Neural-network predictions for materials that may not exist (not simulated directly)

AuSc<sub>2</sub>Ir in P2<sub>1</sub>/m was studied in ML-r2SCAN meta-GGA, where its optical reflectivity R at 450 nm equals 47.1 %.
Hf<sub>8</sub>Cu<sub>2</sub>AgSb in F-43m was studied in ML-r2SCAN meta-GGA, where its optical reflectivity R at 450 nm equals 51.1 %.
Within ML-r2SCAN meta-GGA, Ca2Zn4Pd2Au9 in Cmmm is found to have an optical reflectivity R at 450 nm of 57.4 %.
Within ML-r2SCAN meta-GGA, La<sub>4</sub>Sn<sub>2</sub>C in I4/mmm is found to have an optical reflectivity R at 450 nm of 41.5 %.
Mg<sub>3</sub>Ir<sub>4</sub>Sn in Pmmm was studied in ML-r2SCAN meta-GGA, where its optical reflectivity R at 450 nm equals 50.0 %.
Within ML-r2SCAN meta-GGA, Sr<sub>2</sub>Cu<sub>4</sub>IrSn<sub>3</sub> in P-4m2 is found to have an optical reflectivity R at 450 nm of 46.6 %.
Within ML-r2SCAN meta-GGA, SrCa<sub>4</sub>Sn<sub>2</sub> in I4/mcm is found to have an optical reflectivity R at 450 nm of 47.8 %.
Within ML-r2SCAN meta-GGA, CaLaPd<sub>4</sub>Al<sub>2</sub> in P-6m2 is found to have an optical reflectivity R at 450 nm of 42.0 %.
Within ML-r2SCAN meta-GGA, Hf7Zn7ReP11 in P21/m is found to have an optical reflectivity R at 450 nm of 44.7 %.
La4Pd12Al in Im-3m was studied in ML-r2SCAN meta-GGA, where its optical reflectivity R at 450 nm equals 49.2 %.
Zr<sub>2</sub>Ta<sub>5</sub>Ag in Amm2 was studied in ML-r2SCAN meta-GGA, where its optical reflectivity R at 450 nm equals 50.3 %.
Within ML-r2SCAN meta-GGA, Zr2Ti2Co in C2/m is found to have an optical reflectivity R at 450 nm of 55.2 %.
SnBiSb<sub>2</sub> in R-3m was studied in ML-r²SCAN+rVV10, where its optical reflectivity R at 450 nm equals 91.0 %.
Sr<sub>2</sub>CuSb<sub>2</sub> in C2/m was studied in ML-r²SCAN+rVV10, where its optical reflectivity R at 450 nm equals 43.2 %.
Y<sub>5</sub>IrSn<sub>3</sub> in Pnma was studied in ML-r2SCAN meta-GGA, where its optical reflectivity R at 450 nm equals 43.0 %.
Within ML-r2SCAN meta-GGA, SrV<sub>3</sub>Sb<sub>4</sub> in Fmmm is found to have an optical reflectivity R at 450 nm of 43.4 %.
Within ML-r2SCAN meta-GGA, Ba<sub>4</sub>Ir<sub>7</sub>P<sub>6</sub> in Im-3m is found to have an optical reflectivity R at 450 nm of 40.8 %.
Within ML-r2SCAN meta-GGA, Cd14AlSb in Amm2 is found to have an optical reflectivity R at 450 nm of 82.9 %.
Y<sub>2</sub>TiIr<sub>4</sub>Ge<sub>3</sub> in P-4m2 was studied in ML-r2SCAN meta-GGA, where its optical reflectivity R at 450 nm equals 47.0 %.
Within ML-r2SCAN meta-GGA, Rb<sub>3</sub>Zn<sub>4</sub>F<sub>12</sub> in Im-3m is found to have an optical reflectivity R at 450 nm of 5.5 %.
Within ML-r²SCAN+rVV10, InIr<sub>4</sub>Te<sub>8</sub> in F-43m is found to have an optical reflectivity R at 450 nm of 40.0 %.
ZrTa<sub>2</sub>Ni in P4mm was studied in ML-r2SCAN meta-GGA, where its optical reflectivity R at 450 nm equals 53.7 %.
Within ML-r2SCAN meta-GGA, Ir<sub>2</sub>AgZn<sub>9</sub> in P4/mmm is found to have an optical reflectivity R at 450 nm of 51.2 %.
Within ML-r2SCAN meta-GGA, Sc<sub>2</sub>FeSb<sub>2</sub>MoRh<sub>18</sub> in P4/mmm is found to have an optical reflectivity R at 450 nm of 65.6 %.